Estimated by a model fitted to DFT

* zinc-blende GaAs (space group F-43m), Hf on Ga's site next to Re on Ga's site: surrogate HSE06 hybrid DFT (remark: shallow levels aren't counted) transition level above valence band (+1/0) 1 eV
* o-hafnium(IV) oxide (space group Pca21, #29), nearest-neighbor Sn_{Hf}–C_{i} pair: ML-HSE06 hybrid DFT binding energy (positive if they attract) (Fermi level at mid-gap) 0.4 eV
* gallium mononitride (GaN), nearest-neighbor Cd_{Ga}–Sr_{Ga} pair: ML-HSE06 hybrid DFT binding energy (positive if they attract) (Fermi level at the valence band's top) 0.34 eV
* β-gallium sesquioxide, H diffusing interstitially, charge state -1: surrogate r2SCAN meta-GGA migration barrier 1.03 eV
* alpha-quartz silicon(IV) oxide (space group P3221, #154), nearest-neighbor Lu_{Si}–H_{i} pair: ML-predicted HSE06 hybrid DFT (remark: shallow levels aren't counted) transition level above valence band (+1/0) 0.94 eV
* 4H-carborundum, nearest-neighbor As_{Si}–N_{Si} pair: ML-predicted HSE06 hybrid DFT (remark: shallow levels aren't counted) transition level above valence band (+2/+1) 1.39 eV
* aluminium nitride (AlN), nearest-neighbor Be_{Al}–Ta_{Al} pair: ML-HSE06 hybrid DFT binding energy (positive if they attract) (Be_Al(-1) + Ta_Al(+2) → Be_Al–Ta_Al(+1)) 1.23 eV
* sinoite (disilicon dinitride oxide), nearest-neighbor La_{Si}–N_{O} pair: ML-HSE06 hybrid DFT binding energy (positive if they attract) (La_Si(-1) + N_O(-1) → La_Si–N_O(-2)) -1.24 eV
* α-Al2O3 (space group R-3c), Si on Al's site next to interstitial C: surrogate HSE06 hybrid DFT binding energy (positive if they attract) (Si_Al(-1) + C_i(-2) → Si_Al–C_i(-3)) 1.8 eV
* tetragonal zirconium(IV) oxide, Mo diffusing interstitially, charge state +1: surrogate r2SCAN meta-GGA migration barrier 2.01 eV
* indium gallium zinc oxide (InGaZnO4) (space group P2/m, #10), nearest-neighbor Ga_{In}–Re_{In} pair, chemically ordered alloy: ML-HSE06 hybrid DFT binding energy (positive if they attract) (Ga_In(0) + Re_In(0) → Ga_In–Re_In(0)) 0.03 eV
* wurtzite beryllium monoxide, Ti diffusing interstitially, charge state +3: ML-predicted r2SCAN meta-GGA migration barrier 1.77 eV